Estimates for ideal, clean interfaces

* Cc Cu2SnS3(010) on Cmm2 V2MoO8(010): ML-predicted r2SCAN+rVV10 ideal work of separation 0.74 J/m²
* Pd4S(110) (P-421c)/Sb2Te3(0001) (R-3m): ML-predicted r2SCAN+rVV10 (remark: this method failed a lab check: work of separation) ideal work of separation 1.57 J/m²
* Be(0001) (P63/mmc)/Pd(111) (Fm-3m): ML-predicted r2SCAN+rVV10 ideal work of separation 4.77 J/m²
* Pm-3m VRh3(111) on I4/mcm CoSn2(100): ML-predicted r2SCAN+rVV10 ideal work of separation 2.76 J/m²
* Zr(10-10) (P63/mmc)/GaF3(01-12) (R-3c): ML-predicted r2SCAN+rVV10 (remark: this method failed a lab check: work of separation) ideal work of separation 2.66 J/m²
* MoB2(10-14) (R-3m)/MgSe(100) (Fm-3m): ML-predicted r2SCAN+rVV10 (remark: this method failed a lab check: work of separation) ideal work of separation 0.9 J/m²
* Pd7Se4(100) (P21212)/NiSi3P4(100) (I-42m): ML-predicted r2SCAN+rVV10 (remark: this method failed a lab check: work of separation) ideal work of separation 2.25 J/m²
* P6/mmm LaCu2(10-11) on Pm-3m BaSnO3(110): ML-predicted r2SCAN+rVV10 (remark: this method failed a lab check: work of separation) ideal work of separation 2.45 J/m²
* TiSe(10-10) (P63/mmc)/SrMg(100) (Pm-3m): ML-predicted r2SCAN+rVV10 ideal work of separation 1.33 J/m²
* Nb5N6(10-12) (P63/mcm)/HfO2(100) (P42/nmc): ML-predicted r2SCAN+rVV10 (remark: this method failed a lab check: work of separation) ideal work of separation 2.54 J/m²
* GaN(100) (F-43m)/LuNbO4(110) (C2/c): ML-predicted r2SCAN+rVV10 ideal work of separation 1.95 J/m²
* Au(001)/PtSi(111) (MnP type): ML-predicted r2SCAN+rVV10 (remark: this method has passed no lab check, and failed one on pairs that react) ideal work of separation 2.35 J/m²
* Sr2Nb5O9(001) (P4/mmm)/BaAgP(10-10) (P63/mmc): ML-predicted r2SCAN+rVV10 (remark: this method failed a lab check: work of separation) ideal work of separation 0.74 J/m²
* TeO3(0001) (R-3c)/LiOH(001) (P4/nmm): ML-predicted r2SCAN+rVV10 ideal work of separation 0.48 J/m²
* Al(111) (Fm-3m)/TaN(100) (Fm-3m): ML-predicted r2SCAN+rVV10 ideal work of separation 1.87 J/m²
* Os(0001) (P63/mmc)/Co2MnSi(211) (Fm-3m): ML-predicted r2SCAN+rVV10 ideal work of separation 4.82 J/m²